N on O's site in Ca2ZrH6CN2O6 (Pc) was studied in ML-r²SCAN+rVV10 with HSE06 band edges (remark: further charges may be stable), where its transition level above valence band (0/-1) equals 2.30 eV. Within ML-HSE06 hybrid DFT, a Se-site vacancy in Ag₂MgSiSe₃S (Cm) (remark: further charges may be stable) is found to have a transition level above valence band (0/-1) of 1.53 eV. N on S's site in Bi2Te2S (R3m) was studied in ML-HSE06 hybrid DFT (remark: further charges may be stable), where its transition level above valence band (0/-1) equals 0.06 eV. Within ML-r²SCAN with HSE06 band edges, an Al atom occupying a Sn lattice site in orthorhombic MgSnN₂ (remark: further charges may be stable) is found to have a transition level above valence band (0/-1) of 0.63 eV. Within ML-HSE06 hybrid DFT, a Pt atom occupying an O lattice site in AuAsO₄ (C2/c) (remark: further charges may be stable) is found to have a transition level above valence band (0/-1) of 2.98 eV. Within ML-r2SCAN meta-GGA, a B atom occupying a Si lattice site in SiO₂ (P3₂21) (remark: further charges may be stable) is found to have a transition level above valence band (0/-1) of 2.61 eV. A Sc antisite on the Li site in lithium scandium oxide Li₅ScO₄ (Pbca) was studied in ML-HSE06 hybrid DFT (remark: further charges may be stable), where its transition level above valence band (0/-1) equals 5.88 eV. A N atom occupying a Te lattice site in Sb₂Te₂S (R-3m) was studied in ML-HSE06 hybrid DFT (remark: further charges may be stable), where its transition level above valence band (0/-1) equals 0.00 eV. F on S's site in CuInSiS4 (I-4) was studied in ML-HSE06 hybrid DFT (remark: further charges may be stable), where its transition level above valence band (0/-1) equals 1.97 eV. A vanadium atom occupying a Sn lattice site in Zn₂SnSiP₄ (I-4) was studied in ML-HSE06 hybrid DFT (remark: further charges may be stable), where its transition level above valence band (0/-1) equals 0.45 eV. Within ML-DD-RSH-CAM, a Li atom occupying a Sr lattice site in SrScO(BO₃) (C2) (remark: further charges may be stable) is found to have a transition level above valence band (0/-1) of 2.48 eV. Within ML-r²SCAN with HSE06 band edges, a N atom occupying a S lattice site in PdP₂S₆ (Pmna) (remark: further charges may be stable) is found to have a transition level above valence band (0/-1) of 0.83 eV.